Surrogate-model predictions

crystal; case; method; remark; transition level above valence band (+4/+3) [eV]
monoclinic HfO2; extra, interstitial copper atom next to a N_i interstitial; estimated HSE06; shallow levels aren't counted; 1.49